Estimates from a network trained on simulations for real and hypothetical materials:

ML-r²SCAN gives rhombohedral indium tungsten nitride (InWN3) (space group R3c) a predicted lowest direct bandgap including spin-orbit interaction of 1.68 eV.

ML-HSE predicts that orthorhombic YSeI (space group Pmmn) has a predicted lowest direct bandgap including spin-orbit interaction of 2.97 eV.

ML-r²SCAN predicts that monoclinic Ta12SO33 (space group C2) has a predicted lowest direct bandgap including spin-orbit interaction of 3.22 eV.

ML-HSE predicts that rhombohedral Fr4NbI2Cl10 (space group R-3m) has a predicted lowest direct bandgap including spin-orbit interaction of 1.44 eV.